Estimates for ideal, clean interfaces

Q: What does surrogate r2SCAN+rVV10 give for Pnma HfSi(001) on I4/mcm Ta5Si3(110)?
A: The work of separation is 4.21 J/m².

Task: estimate the surrogate r2SCAN+rVV10 result for rhombohedral CaGa2As2(10-14) covered by fcc Pt(100) (remark: this method failed a lab check: work of separation).
Answer: work of separation 2.57 J/m²